However they are worded, all statements below give machine-learned estimates of the named method's results, not calculations or measurements. Some random noise has been added.

The ML-HSE06 prediction for the pair binding energy (energy of the isolated neutral defects minus that of the neutral pair) of silicon with the Na interstitial sitting right next to one Zn atom in an interstitial position is 0.98 eV.
Note that the ML-r2SCAN interfacial dopant segregation energy for an interface between amorphous B0.9Hf0.1O1.55 and Si(001) containing the S interstitial (remark: an idealized interface; a learned potential made the glass) is -2.9 eV.
We report the ML-r2SCAN+rVV10 relaxed interfacial work of separation for the Zn(0001)/W-ended tungsten carbide-type WC(0001) boundary decorated with 7.8 H atoms per square nanometre (remark: this method has passed no lab check, and failed one on pairs that react) as 2.0 J/m2.
The ML-r2SCAN number for the interfacial work of separation of Al(111) deposited over a sheet density of 1.4e15 S atoms per cm² on Nb-ended aluminium diboride-type NbB2(0001) (remark: not checked against measurements) is 1.1 J/m2.
